Estimates for ideal, clean interfaces

Crystal	Functional	Remark	Result
cubic Na2Se (111)/monoclinic As2Se3 (010) interface	ML-predicted r2SCAN+rVV10	-	interface separation energy 0.3 J/m^2
L12 ScRh3 (100)/hexagonal TaB2 (10-12) interface	ML-predicted r2SCAN+rVV10	-	interface separation energy 5.2 J/m^2
hexagonal ZrB2 (0001)/cubic LaN (100) interface	ML-predicted r2SCAN+rVV10	this method failed a lab check: work of separation	interface separation energy 2.1 J/m^2
L12 CuAu3 (110)/rhombohedral CuAlO2 (01-12) interface	ML-predicted r2SCAN+rVV10	this method failed a lab check: work of separation	interface separation energy 1.1 J/m^2
monoclinic Li3TaO4 (001)/zinc-blende AlSb (100) interface	ML-predicted r2SCAN+rVV10	-	interface separation energy 1.2 J/m^2
bcc V (110)/tetragonal WB (112) interface	ML-predicted r2SCAN+rVV10	-	interface separation energy 6 J/m^2
Ru (0001) coating on berlinite-type AlPO4 (10−12)	ML-predicted r2SCAN+rVV10	this method failed a lab check: a work of adhesion's change between two substrates	work of interfacial separation per unit area 1 J/m^2
Ba (110) coating on Pd-terminated delafossite-type PdCoO2 (0001)	ML-predicted r2SCAN+rVV10	this method has passed no lab check, and failed one on pairs that react	work of interfacial separation per unit area 2.9 J/m^2